Surrogate-model predictions

Crystal & Functional & Work of separation [J/m²] \\
\hline
sodium sulfide (111)/cadmium oxide (100) & ML-r2SCAN+rVV10 & 0.5 \\